Output of a DFT surrogate for materials that may not exist

- amorphous Al0.79Si0.16Y0.05O0.632N0.632: ML-r2SCAN meta-GGA (remark: a learned potential made the glass) static dielectric constant 10
- HgZn2Se3 (Cc), Ni at the Zn position (Ni_Zn): ML-r2SCAN+rVV10 with HSE06 band edges (remark: further charges may be stable) transition level above valence band (+1/0) 0.2 eV
- CsInNpBr6 (P312): ML-r2SCAN+U+rVV10 hole mass 4 m_e
- amorphous HfSiO4 with a largely disordered Mo3Be metal gate, interfacial oxygen 2 nm⁻²: ML-r2SCAN meta-GGA (remark: a learned potential made the glass) unrelaxed work of separation 1.7 J/m²
- LaIr2SnAs (Imm2), (211) surface: ML-r2SCAN meta-GGA work function 4.0 eV
- Cd(0001)/Li3PO4(010) interface: ML-r2SCAN+rVV10 with HSE06 band edges electron barrier 4.3 eV
- SrTi3(CoO3)4 (C2): ML-r2SCAN+U hole mass 8 m_e
- Ca2Th3Ni3N5 (Cmce): ML-DFT (PBEsol) resistivity at 300 K 39 μΩ cm
- K2Mg2Se3O12 (P213): ML-HSE06 hybrid DFT predicted band gap 5.7 eV
- LiGaAlSbO6 (Pna21): ML-HSE06 hybrid DFT predicted band gap 4.6 eV
- amorphous (Bi2O3)0.46(Ta2O5)0.44(P2O5)0.1: ML-r2SCAN+rVV10 (remark: a learned potential made the glass) Young's modulus 63 GPa
- MgAl2O4 (Imma), Mg hopping between interstitial positions, ion charge: 2, path: the easiest: ML-r2SCAN on a learned potential's paths migration barrier 0.4 eV
- a-P₂O₅-ZnO-Al₂O₃ (31.9 mol% ZnO and 7.6 mol% Al₂O₃, balance P₂O₅): ML-r2SCAN with HSE06's shift (remark: a learned potential made the glass; this method failed a lab check) predicted Tauc gap 6.5 eV
- Sn2Nb2O9 (P1): ML-r2SCAN meta-GGA formation energy -2.4 eV/atom
- SrF2(111)/Au(111) interface: ML-r2SCAN+rVV10 (remark: this method failed a lab check) work of separation 0.5 J/m²
- LaSe(100)/HfS2(0001) contact: ML-r2SCAN+rVV10 with HSE06 band edges (remark: this method failed a lab check) electron barrier 0.2 eV
- Ti2InGe2BiO11 (P2_1/c): ML-r2SCAN meta-GGA predicted band gap 3.0 eV
- amorphous (Al2O3)0.653(SrO)0.347: ML-r2SCAN+rVV10 (remark: a learned potential made the glass) Young's modulus 107 GPa
- TbTa2Ir3 (Cmmm): ML-r2SCAN meta-GGA formation energy -0.7 eV/atom
- amorphous S50Ta38Sr12 oxide: an ML model of a learned potential density 4.7 g/cm³
- 1L MoSi2N4/Tl(10-10): ML-r2SCAN+rVV10 with HSE06 band edges (remark: this method failed a lab check) electron barrier 0.1 eV
- LiCoP3O9 (P2_12_12_1), (110) surface, from the bulk band edges: ML-HSE06 hybrid DFT ionization potential 8.5 eV
- SiSeS (Cmmm), N at the S position (N_S), in the growth regime where the defect forms most readily: ML-r2SCAN+rVV10 with HSE06 band edges (remark: further charges may be stable) formation energy with Fermi level in mid gap 2.1 eV
- BaZrO3(100) grown on Ge(110), fit 2: ML-r2SCAN+rVV10 with HSE06 band edges valence offset (film less substrate) -3.0 eV
- InAlSb (18.75% In)–GaAsSb (87.5% Sb) heterointerface, (001) orientation, at the in-plane lattice constant of GaSb: ML-HSE06+SOC (remark: this method failed a lab check) electron barrier from the first layer into the second -0.6 eV
- La7YScAl7O24 (P-3m1), Al self-interstitial (Al_i): ML-HSE06 hybrid DFT (remark: further charges may be stable) transition level above valence band (0/-1) 5.3 eV
- amorphous Ta0.9La0.1O2.4/1L MoS2 interface: ML-r2SCAN with hybrid band edges (remark: a learned potential made the glass; this method failed a lab check) electron barrier 1.3 eV
- SrLaPd (P-3m1): ML-DFT (PBEsol) shear modulus 8 GPa
- BaZn2Sn2O7 (I4/mmm), (112) surface: ML-r2SCAN meta-GGA ionization potential 5.7 eV
- Mn3Be3Te4W3Se8 (Cm): ML-r2SCAN+rVV10 and HSE06 static dielectric constant 11
- ordered Zn0.8Hg0.2S (C2/m), vacancy on the Zn sublattice (V_Zn), in the growth regime where the defect forms most readily: ML-r2SCAN+rVV10 with HSE06 band edges (remark: further charges may be stable) formation energy with Fermi level in mid gap 1.1 eV
- In2S (Cmmm), (021) surface: ML-r2SCAN+rVV10 work function 3.9 eV